Within ML-r²SCAN+rVV10 with HSE06 band edges, 1L WSi₂N₄ supported on Ru(101̄1) (remark: this method failed a lab check) is found to have an electron barrier height of 0.61 eV.
Within ML-r²SCAN+rVV10 with HSE06 band edges, 1L arsenene supported on Au(111) (remark: this method failed a lab check) is found to have an electron barrier height of 0.71 eV.
Within ML-r²SCAN+rVV10 with HSE06 band edges, 1L BiOI supported on Au(100) (remark: this method failed a lab check) is found to have an electron barrier height of -0.31 eV.
1L arsenene supported on W(110) was studied in ML-r²SCAN+rVV10 with HSE06 band edges (remark: this method failed a lab check), where its electron barrier height equals 0.88 eV.